an orthorhombic PtSi(100)/tetragonal CoPt(001) stack was studied in ML-r2SCAN+rVV10, where its contact potential equals 0.4 eV.

a hexagonal NbSe2(0001)/CsCl-type LiTl(111) stack was studied in ML-r2SCAN+rVV10, where its contact potential equals 2.6 eV.

P63/mmc Cr2AlC(0001) on Fm-3m Th(111) was studied in ML-r2SCAN+rVV10, where its contact potential equals 1.1 eV.

Within ML-r2SCAN+rVV10, a cubic Ir(110)/cubic ScSe(100) stack is found to have a contact potential of 2.1 eV.

Cmcm CaAg(010) on P63/mmc Sm(0001) was studied in ML-r2SCAN+rVV10, where its contact potential equals -0.6 eV.

Within ML-r2SCAN+rVV10, a cubic RuAl(111)/hexagonal Zn(0001) stack is found to have a contact potential of 0.3 eV.

Within ML-r2SCAN+rVV10, a monoclinic Nb2Se(100)/hexagonal MnSb(10-10) stack is found to have a contact potential of -0.8 eV.

Fm-3m GdSb(100) on Pm-3m ZnPd(100), fit 3 was studied in ML-r2SCAN+rVV10, where its contact potential equals -0.4 eV.